Task: estimate the ML-r2SCAN result for a dilute Si solute in In (I4/mmm).
Answer: enthalpy of solution from the pure element 1.24 eV